Surrogate-model predictions

Calculations on zirconium monosulfide (001) grown on hafnium carbide (100) with ML-r²SCAN+rVV10 yield a work of separation of 1.01 J/m².

With ML-r²SCAN+rVV10, we obtain for lanthanum bismuthide (100) grown on lead sulfide (100) (remark: this method failed a lab check: work of separation) a work of separation of 0.77 J/m².

With ML-r²SCAN+rVV10, we obtain for zirconium trialuminide (101) grown on thallium bromide (110) (remark: this method failed a lab check: work of separation) a work of separation of 0.88 J/m².

With ML-r²SCAN+rVV10, we obtain for copper(II) sulfide (0001) grown on tin monosulfide (100) (remark: this method failed a lab check: work of separation) a work of separation of 0.78 J/m².

With ML-r²SCAN+rVV10, we obtain for La(111) on KTaO3(110) (cubic perovskite structure) (remark: this method failed a lab check: a work of adhesion's change between two substrates) a work of separation of 1.82 J/m².

Calculations on R-3m Sb2Te3(0001) on Pnma GeSe(001) with ML-r²SCAN+rVV10 yield a work of separation of 0.25 J/m².

With ML-r²SCAN+rVV10, we obtain for niobium diselenide (0001) grown on lanthanum phosphide (100) (remark: this method failed a lab check: work of separation) a work of separation of 0.89 J/m².

With ML-r²SCAN+rVV10, we obtain for titanium disilicide (001) [Cmcm] grown on hexagonal cadmium sulfide (10-10) (remark: this method failed a lab check: work of separation) a work of separation of 0.98 J/m².

With ML-r²SCAN+rVV10, we obtain for niobium diselenide (0001) grown on platinum digermanide (110) a work of separation of 0.62 J/m².

Calculations on dysprosium (10-11) grown on cobalt distannide (101) with ML-r²SCAN+rVV10 yield a work of separation of 2.44 J/m².

Calculations on P-6m2 MoP(10-10) on P42/mnm IrO2(110) with ML-r²SCAN+rVV10 yield a work of separation of 3.21 J/m².

Calculations on Pd3S (001) grown on cubic niobium nitride (100) with ML-r²SCAN+rVV10 yield a work of separation of 1.87 J/m².

Calculations on platinum silicide (101) grown on diplatinum silicide (101) with ML-r²SCAN+rVV10 yield a work of separation of 2.6 J/m².

With ML-r²SCAN+rVV10, we obtain for 4H SiC(11-20) on P4/mbm RbAlF4(001) a work of separation of 0.23 J/m².

Calculations on P21/m TaSe3(10-2) on P63/mmc Ru(0001) with ML-r²SCAN+rVV10 yield a work of separation of 2 J/m².

With ML-r²SCAN+rVV10, we obtain for tantalum disilicide (10-11) grown on indium (110) a work of separation of 1.73 J/m².